Machine-learning estimates for possibly hypothetical materials (not calculations)

With ML-DFT-r2SCAN, we obtain for Sc6InGa2 in Immm a predicted band gap of 0.00 eV.